According to ML-HSE06, Lu2BaO4 (P21/c) has an estimated energy gap of 5.06 eV. At the ML-DD-RSH-CAM with spin-orbit coupling level, Al4CdGa2Hg2Se9 (P21/m) shows an estimated energy gap of 1.97 eV. According to ML-HSE06, rhombohedral cesium potassium sodium chloride Cs4K3NaCl8 (R-3m, #166) has an estimated energy gap of 6.23 eV. At the ML-HSE06 level, cubic sodium radium technetium oxide NaRa2TcO6 (Fm-3m, #225) shows an estimated energy gap of 2.45 eV. At the ML-G0W0 with spin-orbit coupling level, tetragonal cesium mercury arsenide CsHgAs (P4/nmm, #129) shows an estimated energy gap of 0.44 eV. According to ML-HSE06, triclinic In27As26N (P1, #1) has an estimated energy gap of 0.25 eV. At the ML-HSE06 level, monoclinic hafnium iron silver fluoride Hf2FeAg4F19 (C2/m, #12) shows an estimated energy gap of 2.02 eV. At the ML-HSE06 level, monoclinic Li3CuO2F2 (C2/m, #12) shows an estimated energy gap of 2.68 eV. According to ML-HSE06, KLi2Ba4Fe2H15 (P-3m1) has an estimated energy gap of 3.20 eV. At the ML-HSE06 level, monoclinic B4H8AgN3S (P2_1/m, #11) shows an estimated energy gap of 4.71 eV. According to ML-HSE06+D3, rhombohedral potassium copper rhodium selenide KCuRh2Se4 (R3m, #160) has an estimated energy gap of 1.13 eV. According to ML-HSE06, orthorhombic lithium titanium nitride Li2TiN2 (Ibca, #73) has an estimated energy gap of 3.08 eV.